Calculated results with some random noise added

Al, Au on Al moving with a neighbouring V_Al, fcc; approximate r2SCAN; diffusion barrier (in all three dimensions) 0.32 eV
4H-SiC in P63mc, nearest-neighbor pair of an O interstitial and a H_i interstitial; approximate HSE06; energy lowering upon pairing, H_i(+1) + O_i(0) → H_i–O_i(+1) 1.92 eV
GaAs, interstitial Sn atom, q = +2, zinc-blende; approximate r2SCAN; migration barrier (in all three dimensions) 1.12 eV
c-BN, Mg_B-H_i pair; approximate HSE06; ε(+1/0) referenced to the valence band edge -0.34 eV
silicon, complex of P at a Si site and a C_i interstitial; approximate HSE06; binding energy of the +1 complex -0.15 eV
baddeleyite-type HfO2, V_O-V_O pair; approximate HSE06; energy of the +2/+1 transition above the valence band top 3.78 eV
wurtzite GaN in P63mc, vacancy on the gallium site beside an O_N substitution; approximate HSE06; binding energy when E_F lies at the conduction band's bottom 2.16 eV
wurtzite AlN, one Sc atom in place of a host Al atom in the first coordination shell of a single Hf atom replacing Al; approximate HSE06; binding energy of the complex formed via Hf_Al(-1) + Sc_Al(0) → Hf_Al–Sc_Al(-1) 0.48 eV
Sc2O3 in Ia-3, F on the O site paired with a O vacancy in the +1 charge state, bixbyite; approximate HSE06 (remark: At the highest saddle the closed shell isn't the lowest electronic state); kinetic barrier to long-range diffusion (in all three dimensions) 2.8 eV
rutile GeO2, first-neighbour pair formed by the N-on-O substitution and N occupying one O site; approximate HSE06; binding energy (positive if they attract) (Fermi level at mid-gap) -0.19 eV
α-Al2O3, In(i) in the +1 charge state; approximate r2SCAN; diffusion barrier (along [0 0 1]) 1.95 eV
α-quartz SiO2, 1NN complex of Cu at an interstitial site with substitutional Zr on the Si site; approximate HSE06; binding energy associated with Zr_Si(0) + Cu_i(+1) → Zr_Si–Cu_i(+1) 0.58 eV
Cu2O in Pn-3m, interstitial Hf atoms, q = +2, cuprite; approximate r2SCAN (remark: At the lowest form or the saddle a carrier is only weakly bound, and spreads over much of the supercell; The lowest form's or the saddle's largest moves, in the smaller cell and then in HSE06, add up to over 0.8 Å, so HSE06's value is less sure; At the highest saddle the closed shell isn't the lowest electronic state); long-range migration barrier (in all three dimensions) 0.34 eV
monoclinic ZrO2 in P21/c, Al_Zr substitutional defect and one Al atom in place of a host Zr atom on neighbouring sites; approximate HSE06; binding energy of the neutral pair 1.84 eV
crystalline InGaZnO4, with Ga and Zn ordered in rows, aluminum on the gallium site paired with an extra, interstitial fluorine atom; approximate HSE06 (remark: Al_Ga–F_i can rearrange into a lower defect; F_i can rearrange into a lower defect); fixed-charge binding energy for Al_Ga(0) + F_i(+2) → Al_Ga–F_i(+2) 0.08 eV
zinc-blende InP in F-43m, Be on In's site next to Cd on In's site; approximate HSE06 (remark: the host may rearrange around Be_In–Cd_In(0)); transition level above valence band (0/-2) 0.21 eV
β-Si3N4 in P63/m, complex of Ge substituting for Si and substitutional Si on the N sublattice; approximate HSE06 (remark: Ge_Si–Si_N(0) can rearrange into a lower defect; Ge_Si–Si_N can rearrange into a lower defect); neutral complex dissociation energy 1.83 eV
hexagonal La2O3, Y substituting for La and F at a site normally held by O on neighbouring sites; approximate HSE06; energy gain upon F_O(+1) + Y_La(0) → F_O–Y_La(+1) -0.17 eV
C in Fd-3m, As_C bound to a nearest-neighbour C vacancy with charge -1, diamond-cubic; approximate HSE06 (remark: r2SCAN's barrier changed by -0.77 eV from the smaller supercell to the larger, so it may not be converged in the cell's size); migration energy (in all three dimensions) 8.94 eV
rock-salt MgO, Mg vacancy with Na occupying one Mg site as its nearest neighbour; approximate HSE06; energy of the +1/0 transition above the valence band top 0.9 eV
tetragonal SrTiO3 in I4/mcm, Al on the Ti sublattice with the F_O substitutional defect as its nearest neighbour; approximate HSE06 (remark: sensitive to the host's soft mode; the perfect host can distort, which the reference lacks); Fermi-level-dependent binding energy at the conduction band's bottom -0.1 eV